ML-HSE06 gives amorphous Al48Si30Sr22 oxide (remark: a learned potential made the glass) a predicted E$_{gap}$ (incl. tail states) of 5.32 eV. an ML model of a dielectric-dependent hybrid+SOC gives the Ba$_{x}$Sr$_{1-x}$HfO$_{3}$ (x = 0.5)/AgNbO$_{3}$ heterojunction, (001) orientation, at the in-plane lattice constant of SrTiO$_{3}$ (remark: this method failed a lab check) a band offset CBM(AgNbO$_{3}$) − CBM(Ba$_{0.5}$Sr$_{0.5}$HfO$_{3}$) of -2.62 eV. ML-r2SCAN+rVV10 with HSE06 band edges predicts that Lu vacancy in Li3LuAt6 [C2] (in the growth that favours it most) (remark: further charges may be stable) has a formation energy ΔE$_{f}$ with the Fermi level at the center of the bandgap of 0.72 eV. ML-r2SCAN+U gives ZnZr(BO3)2 [R-3] (remark: without LO-TO splitting) a top zone-centre optical mode of 1228 cm-1. ML-r²SCAN gives Ta2Co on CdS(0001) an areal energy density of the interface of 0.17 J m⁻². ML-r2SCAN+rVV10 predicts that amorphous Nb$_{0.81}$Hf$_{0.19}$O$_{x}$ (remark: a learned potential made the glass) has an E-modulus of 75 GPa. ML-HSE06+SOC predicts that In0.5Ga0.5As0.9375Sb0.0625/In0.25Al0.75As0.875Sb0.125 on InP(001) (remark: this method failed a lab check) has a band offset VBM(In$_{0.5}$Ga$_{0.5}$As$_{0.9375}$Sb$_{0.0625}$) − VBM(In$_{0.25}$Al$_{0.75}$As$_{0.875}$Sb$_{0.125}$) of 0.28 eV. ML-r2SCAN+rVV10 predicts that P-3m1 TiSe2(0001) on Fd-3m ZnAl2O4(100) (remark: this method failed a lab check) has a separation work of 0.57 J m⁻². ML-r2SCAN on a learned potential's paths predicts that vanadium vacancy diffusion in V$_{2}$CSe [P6$_{3}$/mmc] (path: the easiest) has an activation energy for migration of 2.52 eV. ML-r²SCAN gives V$_{4}$AlC$_{2}$S [Cm] an unscreened plasma frequency of 3.20 eV. ML-DD-RSH-CAM gives Te on the Cd site (TeCd) in ordered CdTe$_{0.2}$Se$_{0.2}$S$_{0.6}$ [P$\bar{1}$] (remark: further charges may be stable) a transition level ε(0/-1) measured from the VBM of 1.68 eV. ML-HSE06+SOC predicts that the Al$_{x}$Ga$_{1-x}$As (x = 0.375)/Al$_{0.125}$Ga$_{0.875}$As$_{0.1875}$Sb$_{0.8125}$ heterojunction, (001) orientation, at the in-plane lattice constant of GaAs$_{0.3125}$Sb$_{0.6875}$ (remark: this method failed a lab check) has a band offset CBM(Al$_{0.125}$Ga$_{0.875}$As$_{0.1875}$Sb$_{0.8125}$) − CBM(Al$_{0.375}$Ga$_{0.625}$As) of 0.29 eV. ML-r²SCAN gives MnPd$_{4}$Sn$_{2}$ [R$\bar{3}$m] an unscreened plasma frequency of 5.54 eV. ML-r²SCAN gives Mg$_{3}$Ti$_{6}$Sn$_{4}$Pd$_{15}$ [I4/mmm] an electrical resistivity at 300 K of 65 μΩ cm. ML-r2SCAN+U predicts that Cs2CrPu3O12 [C2/m] (remark: without LO-TO splitting) has a top zone-centre optical mode of 767 cm-1. ML-r2SCAN+D3 predicts that amorphous S$_{0.76}$Ga$_{0.14}$As$_{0.1}$ (remark: a learned potential made the glass) has a predicted band gap E$_{g}$ excluding band-tail states of 1.70 eV. ML-r²SCAN gives Na8Mg7BeSb8 [P-1] an electronic contribution to the dielectric constant from r2SCAN of 7.92. ML-r2SCAN+rVV10 predicts that amorphous Ta56Ga39Bi5 oxide (remark: a learned potential made the glass) has an E-modulus of 86 GPa. ML-r2SCAN+D3 predicts that amorphous Te$_{0.4}$Se$_{0.38}$As$_{0.12}$Ga$_{0.1}$ (remark: a learned potential made the glass) has a formation energy of -0.08 eV per atom. ML-r2SCAN+U gives NaHgCrF6 [Immm] an effective hole mass of 12.6 m_0. ML-r2SCAN+rVV10 predicts that Sr$_{2}$FeSbS$_{5}$ [Pnma] has a formation energy of -1.37 eV per atom. ML-optB86b-vdW predicts that ReSBr [R3m] has a formation energy of -0.44 eV per atom. ML-r²SCAN gives La$_{3}$Zr$_{5}$Sc$_{5}$Sn$_{7}$ [Cm] a formation energy of -0.67 eV per atom. ML-r2SCAN+U predicts that the (010) surface of Sr2Ru2O7 [Ima2] (from the bulk band edges) has an ionisation energy of 5.15 eV. ML-r2SCAN+rVV10 with HSE06 band edges gives Ca(001) on ZnO(10−10) (wurtzite structure) an E$_{c}$ − E$_{F}$ at the interface of -0.46 eV. ML-r2SCAN+rVV10 with HSE06 band edges predicts that the SrO(100) (Fm$\bar{3}$m)/Te$_{3}$SeO$_{8}$(001) (P$\bar{1}$) heterointerface has a band offset VBM(SrO) − VBM(Te$_{3}$SeO$_{8}$) of 0.74 eV. ML-r2SCAN+U+rVV10 predicts that Mn$_{2}$TcGeMoO$_{11}$ [C222$_{1}$] has a formation energy of -1.78 eV per atom. ML-r2SCAN+rVV10 predicts that CsAl$_{6}$O$_{2}$N$_{5}$ [Cc] has a predicted E$_{gap}$ of 3.78 eV. ML-r²SCAN predicts that a neutral vacancy on the S sublattice (VS) in MgSb$_{2}$S$_{4}$ [Fd$\bar{3}$m] (in the sulfur-rich limit) has a formation energy of 2.02 eV. ML-r2SCAN+rVV10 predicts that amorphous silicon hafnium oxynitride (Si$_{0.79}$Hf$_{0.21}$O$_{1.357}$N$_{0.429}$) (remark: a learned potential made the glass) has an E-modulus of 107 GPa. ML-r2SCAN+rVV10 with HSE06 band edges predicts that a film of AuZn(100) (Pm$\bar{3}$m) on RhF$_{3}$(01$\bar{1}$2) (R$\bar{3}$c) (remark: this method failed a lab check) has an E$_{c}$ − E$_{F}$ at the interface of 1.53 eV. ML-r²SCAN gives a VAu(111) slab [Pm$\bar{3}$m] a vacuum work function of 4.20 eV.